# A fitted model's guesses for known or invented materials (not first-principles results)

[ML-HSE06 with spin–orbit coupling] In0.625Al0.375P/CdS0.6875Se0.3125 on GaAs(001) (remark: this method failed a lab check): barrier height for holes going from In0.625Al0.375P to CdS0.6875Se0.3125 = 0.46 eV